# Predictions of a model fitted to DFT for materials that may not exist

Sc9Al2Zn4Ga3Ge6Pd3 (Amm2) by ML-r²SCAN -> G-modulus 64 GPa
MnTa4C2S4 (P2/m) by ML-r2SCAN+rVV10 -> G-modulus 81 GPa
NbCu6Al (Pm-3m) by ML-r²SCAN -> G-modulus 55 GPa
Sr2CaGe6B18 (R3m) by ML-r2SCAN+rVV10 -> G-modulus 121 GPa